Predictions of a model fitted to DFT for known or invented materials.

| crystal | symmetry | case | functional | remark | result |
|---|---|---|---|---|---|
| junction between potassium niobate and KTa$_{x}$Nb$_{1-x}$O$_{3}$ (x = 0.5) on a (001) KNbO$_{3}$ substrate | - | - | an ML model of a dielectric-dependent hybrid + spin-orbit coupling | this method failed a lab check | electron barrier from the first layer into the second 0.29 eV |
| 59.2HfO$_{2}$·22.5Al$_{2}$O$_{3}$·18.3Y$_{2}$O$_{3}$ glass | - | - | ML-r2SCAN+rVV10 | a learned potential made the glass | formation energy -3.63 eV/atom |
| Nd$_{4}$Er$_{2}$Mo$_{3}$O$_{18}$ | P1, triclinic | - | ML-HSE | without LO-TO splitting | top optical phonon 908 cm⁻¹ |
| junction between Hg$_{0.4375}$Cd$_{0.5625}$S$_{0.375}$Se$_{0.625}$ and indium antimonide on a (001) In$_{0.125}$Al$_{0.875}$Sb substrate | - | - | ML-HSE06 + spin-orbit coupling | this method failed a lab check | hole barrier from the first layer into the second -1.26 eV |
| YCl$_{3}$ (yttrium trichloride) | Pnma, orthorhombic | temp. 300 K | ML-r²SCAN | - | isotopically pure lattice thermal conductivity 1.87 W/(m K) |
| AgGaAl$_{5}$ | P4/mmm, tetragonal | vacancy-mediated Ag self-diffusion, path: the easiest | ML-r2SCAN on a learned potential's paths | - | migration barrier 1.14 eV |
| Pbca PdS2(001) on Fm-3m CaO(100) | - | - | ML-r2SCAN+rVV10 | this method failed a lab check | work of separation 0.45 J/m² |
| Ga$_{2}$Si$_{6}$Ni$_{9}$Pd$_{3}$ | P1, triclinic | (1$\bar{2}$0)-oriented surface | ML-r2SCAN+rVV10 | - | work function 4.90 eV |
| AcH$_{3}$ (actinium trihydride) | P3$_{1}$, trigonal | - | ML-r²SCAN | - | mean electron mass 0.75 electron masses |
| CaBrF | P21/m | - | ML-r2SCAN+rVV10 | - | hole mass 1.69 m_e |
| 32.5In$_{2}$O$_{3}$·46.4SnO$_{2}$·21.2SiO$_{2}$ glass | - | - | ML-r2SCAN with HSE06's shift | a learned potential made the glass; this method failed a lab check | predicted Tauc gap 2.54 eV |
| WReC$_{2}$ | Imm2, orthorhombic | vacancy-mediated C self-diffusion, path: the easiest | ML-r2SCAN on a learned potential's paths | - | migration barrier 3.57 eV |
| La2ScIn8 | P4/mmm | (112) surface | ML-r²SCAN | - | work function 3.73 eV |
| Lu$_{3}$AlO$_{6}$ | R$\bar{3}$, rhombohedral | vacancy-mediated O self-diffusion, ion charge: -2, path: the easiest | ML-HSE06 on a learned potential's paths | - | migration barrier 0.95 eV |
| Ti3GePdO10 | C2 | - | ML-r²SCAN | - | bulk modulus 210 GPa |
| As$_{18}$Te$_{27}$Se$_{55}$ glass | - | - | ML-r2SCAN+rVV10 | a learned potential made the glass | formation energy 0.05 eV/atom |